Within ML-r2SCAN+rVV10, Sb2O2S (R-3m, #166) is found to have an estimated gap slope with log volume of 3.02 eV.
HgOF2 (C2, #5) was studied in ML-r2SCAN+rVV10, where its estimated gap slope with log volume equals 2.07 eV.
Within ML-r2SCAN+U, C4O7 (P1, #1) is found to have an estimated gap slope with log volume of 1.73 eV.
C2Cu8BrN5O (P-1) was studied in ML-r2SCAN+rVV10, where its estimated gap slope with log volume equals 0.48 eV.
SrZn(GeO3)2 (P-1, #2) was studied in ML-r2SCAN+U, where its estimated gap slope with log volume equals -1.29 eV.
ErPTeO6 (P4212) was studied in ML-r2SCAN+U (remark: 4f levels left out), where its estimated gap slope with log volume equals -1.58 eV.
Within ML-r2SCAN+U, LaCr(AsO4)2 (P-3m1, #164) is found to have an estimated gap slope with log volume of -2.00 eV.
Within ML-r2SCAN+U, Si5FeRe3O16 (P-1) is found to have an estimated gap slope with log volume of 0.84 eV.
Within ML-r2SCAN+rVV10, NaLiSc2Te4 (P3m1, #156) is found to have an estimated gap slope with log volume of 2.13 eV.
Within ML-r²SCAN, CaMg7Zn56O64 (Cm, #8) is found to have an estimated gap slope with log volume of -2.03 eV.
GeSnO3 (P4mm, #99) was studied in ML-r²SCAN, where its estimated gap slope with log volume equals -0.77 eV.
Within ML-r2SCAN+rVV10, C24H16Cl2Cu2N2O2 (P-1) is found to have an estimated gap slope with log volume of 0.09 eV.
Within ML-r2SCAN+rVV10, CaMgO2 (P3m1, #156) is found to have an estimated gap slope with log volume of -4.82 eV.
MgZrZn3Ag2Te7 (R-3m) was studied in ML-r²SCAN, where its estimated gap slope with log volume equals 1.59 eV.
Within ML-r²SCAN, AuB2O4 (I-42d) is found to have an estimated gap slope with log volume of -1.40 eV.
TlTaF6 (R-3, #148) was studied in ML-r²SCAN, where its estimated gap slope with log volume equals 3.91 eV.